Surrogate-model predictions

compound & theory & remark & result \\
\hline
cubic InSb(110) on cubic CsPbF3(100) & estimated r²SCAN+rVV10 & - & work of interfacial separation 0.32 J m-2 \\
rhombohedral RbHoS2(10-14) on trigonal Te(10-10) & estimated r²SCAN+rVV10 & - & work of interfacial separation 0.34 J m-2 \\
tetragonal Zr2Si(001) on anti-Ruddlesden-Popper Ca4P2O(001) & estimated r²SCAN+rVV10 & this method failed a lab check: work of separation & work of interfacial separation 1.55 J m-2 \\
orthorhombic Pt3Ge2(001) on hexagonal Re(0001) & estimated r²SCAN+rVV10 & - & work of interfacial separation 3.04 J m-2 \\
monoclinic Ta2Se3(10-1) on monoclinic Cu2GeSe3(010) & estimated r²SCAN+rVV10 & this method failed a lab check: work of separation & work of interfacial separation 0.43 J m-2 \\
α-MoGe2(100) on orthorhombic Cr3C2(001) & estimated r²SCAN+rVV10 & - & work of interfacial separation 3.58 J m-2 \\
cubic CaTe(100) on cubic GaAs(100) & estimated r²SCAN+rVV10 & - & work of interfacial separation 0.44 J m-2 \\
K(110)/Pd-terminated delafossite-type PdCoO2(0001) & estimated r²SCAN+rVV10 & this method has passed no lab check, and failed one on pairs that react & work of separation (WoS) 1.43 J m-2 \\
cubic RuAl(100) on orthorhombic Cu3Ge(100) & estimated r²SCAN+rVV10 & - & work of interfacial separation 3.96 J m-2 \\
TiN(001)/matlockite-type LaOBr(001) & estimated r²SCAN+rVV10 & this method failed a lab check: a work of adhesion's change between two substrates & work of separation (WoS) 0.43 J m-2 \\
orthorhombic InS(100) on orthorhombic Sr2Ta2O7(010) & estimated r²SCAN+rVV10 & - & work of interfacial separation 0.46 J m-2 \\
L12 VIr3(110) on monoclinic Ga2Se3(010) & estimated r²SCAN+rVV10 & this method failed a lab check: work of separation & work of interfacial separation 2.5 J m-2 \\